compound  space group  system  theory  remark  (0/-1) charge transition level above the VBM [eV]
ZnSnSbAs  #9  substitutional Li impurity at the Zn site (LiZn)  ML-HSE06  further charges may be stable  0.01